Predictions of a model fitted to DFT for possibly hypothetical materials:

4H-SiC covered by amorphous Ge2In2O7
functional: ML-r²SCAN with hybrid band edges
remark: a learned potential made the glass; this method failed a lab check
electron tunneling barrier: -1.58 eV

4H-SiC covered by amorphous Sm0.6Ta0.4O1.9
functional: ML-r²SCAN with hybrid band edges
remark: a learned potential made the glass; this method failed a lab check; 4f levels left out
electron tunneling barrier: 0.25 eV

gallium nitride covered by amorphous Ti2Y2O7
functional: ML-r²SCAN with hybrid band edges
remark: a learned potential made the glass; this method failed a lab check
electron tunneling barrier: 1.06 eV

4H-SiC covered by amorphous Ga0.8Zr0.2O1.6
functional: ML-r²SCAN with hybrid band edges
remark: a learned potential made the glass; this method failed a lab check
electron tunneling barrier: -0.51 eV

gallium nitride covered by amorphous Sn0.7Nd0.3O1.85
functional: ML-r²SCAN with hybrid band edges
remark: a learned potential made the glass; this method failed a lab check; 4f levels left out
electron tunneling barrier: -0.57 eV

4H-SiC covered by amorphous Nb0.8Zr0.2O2.4
functional: ML-r²SCAN with hybrid band edges
remark: a learned potential made the glass; this method failed a lab check
electron tunneling barrier: -0.16 eV

4H-SiC covered by amorphous Hf0.8Sm0.2O1.9
functional: ML-r²SCAN with hybrid band edges
remark: a learned potential made the glass; this method failed a lab check; 4f levels left out
electron tunneling barrier: 0.71 eV

amorphous Zn0.6Ho0.4O1.2 on Si
functional: ML-r²SCAN with hybrid band edges
remark: a learned potential made the glass; this method failed a lab check; 4f levels left out
electron tunneling barrier: 0.17 eV

gallium antimonide covered by amorphous hafnium silicate
functional: ML-r²SCAN with hybrid band edges
remark: a learned potential made the glass; this method failed a lab check
electron tunneling barrier: 3.03 eV

germanium covered by amorphous Zn0.6Dy0.4Se0.87N0.22
functional: ML-r²SCAN with hybrid band edges
remark: a learned potential made the glass; this method failed a lab check; 4f levels left out
electron tunneling barrier: 1.46 eV

gallium nitride covered by amorphous Ti0.9Mg0.1O1.9
functional: ML-r²SCAN with hybrid band edges
remark: a learned potential made the glass; this method failed a lab check
electron tunneling barrier: 0.66 eV

Si3Ge covered by amorphous Ti0.1Zr0.9O2
functional: ML-r²SCAN with hybrid band edges
remark: a learned potential made the glass; this method failed a lab check
electron tunneling barrier: 1.15 eV

tungsten diselenide monolayer covered by amorphous Ga0.7La0.3O1.5
functional: ML-r²SCAN with hybrid band edges
remark: a learned potential made the glass; this method failed a lab check
electron tunneling barrier: 0.90 eV

molybdenum disulfide monolayer covered by amorphous Er0.6Sn0.4O1.7
functional: ML-r²SCAN with hybrid band edges
remark: a learned potential made the glass; this method failed a lab check; 4f levels left out
electron tunneling barrier: 1.37 eV

molybdenum disulfide monolayer covered by amorphous Nb0.6Zr0.4O2.3
functional: ML-r²SCAN with hybrid band edges
remark: a learned potential made the glass; this method failed a lab check
electron tunneling barrier: 0.78 eV

gallium nitride covered by amorphous Zr0.8Zn0.2O1.8
functional: ML-r²SCAN with hybrid band edges
remark: a learned potential made the glass; this method failed a lab check
electron tunneling barrier: 1.36 eV